monoclinic ferrous chromite (FeCr2O4) (space group C2/m); ML-r²SCAN and PBEsol+U; electronic permittivity 6.35
hexagonal Zn2Bi4SeO7 (space group P6_3/mmc); ML-DFT (r2SCAN); electronic permittivity 6.52
triclinic Ag2MgSiSe2S2 (space group P1); ML-DFT (r2SCAN); electronic permittivity by r2SCAN 5.69
monoclinic KYSiSe4 (space group P2_1); ML-hybrid DFT (HSE06); electronic permittivity 4.81
Sr3In4Ga2As6 (space group P63mc); ML-DFT (r2SCAN); electronic permittivity by r2SCAN 12.3
monoclinic Cd2Hg(BO3)2 (space group C2/m); ML-r²SCAN0; electronic permittivity 3.37
orthorhombic BaZn2N2 (space group Pnma); ML-DFT (r2SCAN); electronic permittivity by r2SCAN 7.83
triclinic FrCs3Sb3PF16 (space group P1); ML-hybrid DFT (HSE06); electronic permittivity 2.13
hexagonal AgScO2 (space group P6_3/mmc); ML-DFT (r2SCAN); electronic permittivity 5.25
Cd4MnTeSe4 (space group I-4); ML-r²SCAN and r²SCAN+rVV10; electronic permittivity 6.65
cubic Rb4MgU3O12 (space group Im-3m); ML-DFT (r2SCAN); electronic permittivity by r2SCAN 4.24
Ga2Si2Sb2SO11 (space group Pmc21); ML-DFT (r2SCAN); electronic permittivity by r2SCAN 3.35
lead-tin yellow type I (Pb2SnO4) (space group P4_2/mbc); ML-hybrid DFT (HSE06); electronic permittivity 4.55
monoclinic MgBeAgF6 (space group P2_1); ML-DFT (r2SCAN); electronic permittivity by r2SCAN 2.77
RbTaCl6 (space group C2/c); ML-DFT (r2SCAN); electronic permittivity by r2SCAN 3.27
monoclinic Zn2SeS (space group Pm); ML-hybrid DFT (HSE06); electronic permittivity 5.58